{"compound": "FrZnSe", "space_group": "Immm", "method": "ML-r²SCAN+rVV10 shifted to the HSE06 gap", "lowest photon energy with direct absorption coefficient α_dir ≥ 10 μm⁻¹ [eV]": 2.41}
{"compound": "Ti2IrPtAg2In2", "space_group": "P-4m2", "method": "ML-r²SCAN", "reflectivity at the bottom of the spectral dip [%]": 42.8}